Cs2GeI6 (space group Fm-3m) was studied in ML-HSE06 hybrid DFT, where its predicted Eg equals 0.40 eV.

Within ML-HSE06 hybrid DFT, GeTe2 (space group Pna21, orthorhombic) is found to have a predicted Eg of 1.08 eV.

Ga7Al2Si7As8P (space group P-4m2, tetragonal) was studied in ML-HSE06 hybrid DFT, where its predicted Eg equals 1.49 eV.

YTlGeBr6 (space group P312, trigonal) was studied in ML-HSE06 hybrid DFT, where its predicted Eg equals 4.00 eV.

AlK4Se2I3 (space group I-4m2, tetragonal) was studied in ML-DD-RSH-CAM with spin-orbit coupling, where its predicted Eg equals 4.85 eV.

Within ML-HSE06 hybrid DFT, ZrLi2Cl6 (space group P42/mnm, tetragonal) is found to have a predicted Eg of 4.47 eV.

InSc2H3F6 (space group P-1, triclinic) was studied in ML-HSE06 hybrid DFT, where its predicted Eg equals 4.54 eV.

Within ML-HSE06 hybrid DFT, MnGd2N3 (space group Immm, orthorhombic) is found to have a predicted Eg of 0.07 eV.

Na2SrAl2SiO12P2 (space group I41/acd, tetragonal) was studied in ML-HSE06 hybrid DFT, where its predicted Eg equals 7.02 eV.

Within ML-GW (G₀W₀@r2SCAN), CuNiF4 (space group P21/c) is found to have a predicted Eg of 4.03 eV.

Within ML-HSE06 hybrid DFT, C12H24N3O12Tb (space group R3, rhombohedral) (remark: 4f levels left out) is found to have a predicted Eg of 6.64 eV.

CdNiGeO4 (space group Pnma, orthorhombic) was studied in ML-HSE06 hybrid DFT, where its predicted Eg equals 3.16 eV.